About these data: all values are estimated by a machine-learned model of the named method and are neither calculated nor measured. Some random noise has been added.

Question: For wurtzite-type GaN(11-20) covered first with S impurities at 2.6e14 cm⁻² and then with La(001) (remark: this method failed its lab check), what is the film-substrate work of separation (including relaxation, with the impurity remaining on the surface where it is more stable) in surrogate r2SCAN+rVV10? Answer: 2.5 J/m2.
Question: For Ag(111) deposited over 0.35 ML of C on Mn5Si3-type Ti5Si3(10-10) (remark: not checked against measurements), what is the relaxed separation energy per unit area in surrogate r2SCAN? Answer: 1.43 J/m2.
The surrogate HSE06 result for the pair binding energy (neutral charge states, negative if unbound) of SiGe, ordered as zinc blende (the real alloy is random) with interstitial Au sitting right next to the Ru interstitial is about 0.6 eV.
Estimated interface segregation energy (referenced to the dopant inside the semiconductor, negative if the best interface site attracts it) for a single vanadium interstitial at the interface that Si(111) forms with YGa6 (relaxed from COD 1523759) (remark: an idealized interface) (surrogate r2SCAN): -1.5 eV.
Here the relaxed work of separation for CuAu(101)/FeB-type TiSi(210) with B at a dose of 8.9e14 cm^-2 between film and substrate (remark: not checked against measurements) is given by surrogate r2SCAN as 1.9 J/m2.
